Calculated results with some random noise added

At the approximate DFT-r2SCAN level, Hf-vacancy-assisted migration of Hf-site Sn in polar orthorhombic hafnium dioxide in #29 (net charge -4) (remark: The r2SCAN search in the smaller supercell gave a path whose top lies 0.5 eV above this path's highest saddle in that same cell; The r2SCAN search in 96 sites also met a path whose top is at only about 2.2 eV) shows a migration energy along [0 0 1] of 2.15 eV.

At the approximate DFT-HSE06 level, a pair made of an Al monovacancy and an Y dopant on an Al site in corundum (aluminium oxide) (remark: Y_Al–v_Al can rearrange into a lower defect) shows a (3−/−) thermodynamic transition level below the conduction band edge of 5.81 eV.

According to approximate DFT-HSE06, C on O's site next to La on Zr's site in monoclinic ZrO2 in P21/c has an association energy (positive = bound) for neutral defects of 3.33 eV.

According to approximate DFT-HSE06, a pair made of a Zn dopant on an Al site and a Li dopant on an Al site in wurtzite aluminium nitride has a (2−/−) thermodynamic transition level above the valence band edge of 1.99 eV.

At the approximate DFT-HSE06 level, Sc on Ga's site next to interstitial N in wurtzite GaN in P63mc shows a (0/+) thermodynamic transition level above the valence band edge of 1.41 eV.

According to approximate DFT-HSE06, a pair made of a H interstitial and a Cu dopant on a Ga site in zinc-blende gallium(III) arsenide in #216 has an association energy (positive = bound) for (Cu_Ga–H_i)[0] formed from Cu_Ga[−] + H_i[+] of 0.94 eV.

According to approximate DFT-HSE06, Zn on Ga's site next to interstitial H in β-Ga2O3 in C2/m has an association energy (positive = bound) for neutral defects of 3.66 eV.